# Values estimated by a neural network for real and hypothetical materials (not calculations)

According to ML-r2SCAN meta-GGA, the In–Ni exchange defect in Ti₃NiIn₂N [Fd3̄m] (charge: 0) has an antisite pair formation energy (nearby sites) of 1.75 eV. According to ML-r2SCAN meta-GGA, the Se–Hg exchange defect in ordered HgSe₀.₂₅S₀.₇₅ [P3₂21] (charge: 0) has an antisite pair formation energy (nearby sites) of 2.32 eV. According to ML-r2SCAN meta-GGA, the Cr–Fe exchange defect in La₂CrFe₃ [P6₃/mmc] (charge: 0) has an antisite pair formation energy (nearby sites) of 0.06 eV. According to ML-r2SCAN+rVV10, Ce and Ho on each other's sites in Cs3CeHo2Se6 [C2/m] (charge: 0) has an antisite pair formation energy (nearby sites) of 0.14 eV. According to ML-r2SCAN meta-GGA, Sn and Ta on each other's sites in Sn2TaO6 [P-3] (charge: 0) has an antisite pair formation energy (nearby sites) of 0.61 eV. According to ML-r2SCAN meta-GGA, the Co–B exchange defect in ZrCoB₄ [Pbam] (charge: 0) has an antisite pair formation energy (nearby sites) of 2.85 eV. According to ML-r2SCAN meta-GGA, the Bi–As exchange defect in bismuth(III) arsenate [Im3̄m] (charge: 0) has an antisite pair formation energy (nearby sites) of 3.36 eV. According to ML-r2SCAN meta-GGA, La and Al on each other's sites in CaLaAl [Pn-3m] (charge: 0) has an antisite pair formation energy (nearby sites) of 2.05 eV. According to ML-r2SCAN meta-GGA, the In–Sr exchange defect in SrPd₃In₂ [P6/mmm] (charge: 0) has an antisite pair formation energy (nearby sites) of 2.07 eV. According to ML-r2SCAN+rVV10, the Ag–S exchange defect in AgCuS₂ [Pmmm] (charge: 0) has an antisite pair formation energy (nearby sites) of 1.49 eV. According to ML-r2SCAN meta-GGA, the P–B exchange defect in BPH₆ [R3] (charge: 0) has an antisite pair formation energy (nearby sites) of 1.22 eV. At the ML-r2SCAN meta-GGA level, the Si–N exchange defect in ZnSi₂PN₅ [P2₁] (charge: 0) shows an antisite pair formation energy (nearby sites) of 8.87 eV.